Properties predicted by machine learning for materials that may not exist (not calculations)

Calculations on Sr on Cs's site in CsK4CuAs2 (P63/mmc) (in the growth that favours it most) with ML-r2SCAN+rVV10 with HSE06 band edges (remark: further charges may be stable) yield a formation energy with Fermi level in mid gap of 0.60 eV. With an ML model of the study of a defect (r2SCAN, against HSE06's band edges, with one trapped carrier's self-interaction removed), we obtain for Mo-site Ge in rhombohedral Sr3MoO6 (#148) (remark: further charges may be stable) a defect's formation energy in mid-gap, under the growth that favours it of 2.55 eV. Calculations on Se on Mg's site in Mg7Be3Cd6Se16 (Pna21) (in the growth that favours it most) with ML-r2SCAN with HSE06 band edges (remark: further charges may be stable) yield a formation energy with Fermi level in mid gap of 1.47 eV. Calculations on O-site As in tetragonal Bi3O2S3 (#139) (in the growth regime where the defect forms most readily) with ML-r2SCAN+rVV10 with HSE06 band edges (remark: further charges may be stable) yield a formation energy with Fermi level in mid gap of 3.13 eV. Calculations on Te-site N in tetragonal ordered Cd0.75Zn0.25Te (#121) (in the growth regime where the defect forms most readily) with ML-r2SCAN+rVV10 with HSE06 band edges (remark: further charges may be stable) yield a formation energy with Fermi level in mid gap of 2.53 eV. With ML-r2SCAN+rVV10 with HSE06 band edges, we obtain for Sb vacancy in Mg12Bi7Sb (R-3) (in the growth that favours it most) (remark: further charges may be stable) a formation energy with Fermi level in mid gap of 1.44 eV. With ML-r2SCAN+rVV10 with HSE06 band edges, we obtain for Se-site F in trigonal InSnSe3 (#162) (in the growth regime where the defect forms most readily) (remark: further charges may be stable) a formation energy with Fermi level in mid gap of 0.57 eV. Calculations on P on Se's site in W10Se19 (Cmce) (in the growth that favours it most) with ML-r2SCAN+rVV10 with HSE06 band edges (remark: further charges may be stable) yield a formation energy with Fermi level in mid gap of 0.59 eV. Calculations on an Ag interstitial defect in trigonal ZrSn2O6 (#162) with an ML model of the study of a defect (r2SCAN, against HSE06's band edges, with one trapped carrier's self-interaction removed) (remark: further charges may be stable) yield a defect's formation energy in mid-gap, under the growth that favours it of 2.64 eV. Calculations on Dy on O's site in CoSc6AlO12 (R-3) (in the growth that favours it most) with ML-r2SCAN with HSE06 band edges (remark: further charges may be stable) yield a formation energy with Fermi level in mid gap of 5.59 eV. With ML-r2SCAN+rVV10 with HSE06 band edges, we obtain for Ge-site Sb in cubic Sc2GeSe4 (#227) (in the growth regime where the defect forms most readily) (remark: further charges may be stable) a formation energy with Fermi level in mid gap of 0.66 eV. With ML-r2SCAN with HSE06 band edges, we obtain for Zn-site Au in orthorhombic BaZn2O3 (#71) (in the growth regime where the defect forms most readily) (remark: further charges may be stable) a formation energy with Fermi level in mid gap of 1.37 eV. With ML-r2SCAN with HSE06 band edges, we obtain for In on Sr's site in Sr2InNbO6 (P21/c) (in the growth that favours it most) (remark: further charges may be stable) a formation energy with Fermi level in mid gap of 0.74 eV. Calculations on a Se-site vacancy in monoclinic ordered Sc2Se0.5S2.5 (#12) (in the growth regime where the defect forms most readily) with ML-r2SCAN with HSE06 band edges (remark: further charges may be stable) yield a formation energy with Fermi level in mid gap of 1.06 eV. Calculations on Se-site F in orthorhombic YAgSe2 (#19) (in the growth regime where the defect forms most readily) with ML-r2SCAN with HSE06 band edges (remark: further charges may be stable) yield a formation energy with Fermi level in mid gap of 1.69 eV. With ML-r2SCAN+rVV10 with HSE06 band edges, we obtain for Te-site As in rhombohedral SbSiTe3 (#148) (in the growth regime where the defect forms most readily) (remark: further charges may be stable) a formation energy with Fermi level in mid gap of 0.11 eV. With ML-r2SCAN with HSE06 band edges, we obtain for an O interstitial in monoclinic Ca5ZnO6 (#12) (in the growth regime where the defect forms most readily) (remark: further charges may be stable) a formation energy with Fermi level in mid gap of 1.74 eV. With ML-r2SCAN+rVV10 with HSE06 band edges, we obtain for F vacancy in SeOF2 (P21/c) (in the growth that favours it most) (remark: further charges may be stable) a formation energy with Fermi level in mid gap of 1.05 eV. Calculations on F on Se's site in Ag3TaSe4 (P-43m) (in the growth that favours it most) with ML-r2SCAN+rVV10 with HSE06 band edges (remark: further charges may be stable) yield a formation energy with Fermi level in mid gap of 2.33 eV. Calculations on Se-site Si in orthorhombic lithium selenoindate (LiInSe2) (#33) (in the growth regime where the defect forms most readily) with ML-r2SCAN+rVV10 with HSE06 band edges (remark: further charges may be stable) yield a formation energy with Fermi level in mid gap of 2.98 eV. Calculations on P on Se's site in CuZnGaSe3 (Cm) (in the growth that favours it most) with ML-r2SCAN with HSE06 band edges (remark: further charges may be stable) yield a formation energy with Fermi level in mid gap of 0.40 eV. With ML-r2SCAN with HSE06 band edges, we obtain for O-site Cl in monoclinic anhydrous calcium sulfate (CaSO4) (#8) (in the growth regime where the defect forms most readily) (remark: further charges may be stable) a formation energy with Fermi level in mid gap of 2.09 eV. With ML-r2SCAN with HSE06 band edges, we obtain for Al-site Be in cubic ordered Ga0.25Al0.75N (#215) (in the growth regime where the defect forms most readily) (remark: further charges may be stable) a formation energy with Fermi level in mid gap of 1.44 eV. Calculations on Fe on Sn's site in SnOsBr6 (C2/c) with an ML model of the study of a defect (r2SCAN+rVV10, against HSE06's band edges, with one trapped carrier's self-interaction removed) (remark: further charges may be stable) yield a defect's formation energy in mid-gap, under the growth that favours it of 0.57 eV. With an ML model of the study of a defect (r2SCAN, against HSE06's band edges), we obtain for a P interstitial defect in rhombohedral BaLaAlHfO6 (#146) (remark: further charges may be stable) a defect's formation energy in mid-gap, under the growth that favours it of 5.13 eV. Calculations on a Na interstitial in monoclinic Na5ReO6 (#12) (in the growth regime where the defect forms most readily) with ML-r2SCAN with HSE06 band edges (remark: further charges may be stable) yield a formation energy with Fermi level in mid gap of -0.23 eV. Calculations on Si-site Ir in tetragonal Cd2SnSiP4 (#82) with an ML model of the study of a defect (r2SCAN, against HSE06's band edges) (remark: further charges may be stable) yield a defect's formation energy in mid-gap, under the growth that favours it of 2.77 eV. Calculations on interstitial H in Sr6ZrO8 (Fm-3m) with an ML model of the study of a defect (r2SCAN, against HSE06's band edges) (remark: further charges may be stable) yield a defect's formation energy in mid-gap, under the growth that favours it of 0.47 eV. Calculations on a Br-site vacancy in orthorhombic SrBiO2Br (#63) (in the growth regime where the defect forms most readily) with ML-r2SCAN with HSE06 band edges (remark: further charges may be stable) yield a formation energy with Fermi level in mid gap of 0.67 eV. With ML-r2SCAN+rVV10 with HSE06 band edges, we obtain for Y-site Sc in orthorhombic BaYAgTe3 (#63) (in the growth regime where the defect forms most readily) (remark: further charges may be stable) a formation energy with Fermi level in mid gap of 0.11 eV. Calculations on Pd on Al's site in Al4AsP3 (P-43m) (in the growth that favours it most) with ML-r2SCAN with HSE06 band edges (remark: further charges may be stable) yield a formation energy with Fermi level in mid gap of 2.65 eV. With ML-r2SCAN with HSE06 band edges, we obtain for O-site Cl in monoclinic Ni3ZrO5 (#8) (in the growth regime where the defect forms most readily) (remark: further charges may be stable) a formation energy with Fermi level in mid gap of 1.67 eV.